Surrogate-model predictions

Pnma Ru2Si(010) on Pbcn V2C(110)
functional: ML-r2SCAN+rVV10
W_sep: 5.07 J m-2